Estimates, from a fitted model

Columns: ML-estimated band gap energy [electronvolts]; ML-estimated highest zone-center phonon frequency [cm⁻¹]; ML-estimated average volume per atom [Å³/atom]; ML-estimated enthalpy of formation ΔH_f [eV/at.]
Ca₂Si₅N₈ = 4.5 1099 11.59 -1.40
Sn0.12Ge0.88O2 = 4.4 906 10.54 -1.94
Co₀.₅Fe₀.₅V₂O₆ = 1.5 940 13.09 -2.16
ZrZnF4 = 5.1 573 13.71 -3.31
La₂V₂ClO₉ = 3.4 962 15.09 -2.91
Ba₃CoICl₇ = 3.6 291 28.8 -2.33
SbAs₀.₇₅P₀.₂₅O₅ = 3.9 1112 13.37 -1.60
Sr₀.₉₈Ba₀.₀₂BiRuO₆ = 0.9 655 14.78 -1.53
Ni3TeTa0.04O5.96 = 2.7 715 10.32 -1.33
Rb2HoCu2S4 = 2.1 340 23.4 -1.32
ordered LiSe₀.₅S₁.₅ = 2.2 441 19.19 -0.76
Pr₂SiSeO₄ = 3.2 873 15.62 -3.30
HgLa₄As₄S = 0.48 257 26.8 -1.51
Mn₀.₈₃Zn₀.₁₇Ga₂Se₄ = 2.5 264 24.7 -0.79
Cs₄Cd₃BrCl₉ = 4.6 267 30.9 -1.84
AlZn₆FeTe₂Se₇ = 2.0 326 24.1 -0.74
In₁.₇Cu₀.₂Se₂.₈ = 1.2 235 27.5 -0.60
K₃P₃As₂O₁₄ = 5.1 1213 14.02 -2.22
Ca₂SnS₃F₂ = 2.4 430 19.46 -2.33
Sr₂Eu₂S₃O₂ = 1.8 442 21.2 -2.74
DyNb₀.₉V₀.₁O₄ = 4.5 839 12.39 -3.41
CsPd₀.₃₄Sn₀.₆₆I₃ = 1.2 175 43.7 -1.01
CsHg4In5Se11.85S0.15 = 1.5 271 29.3 -0.57
Cu₂Hg₀.₈₃Cd₀.₁₇SnS₄ = 0.9 352 21.2 -0.41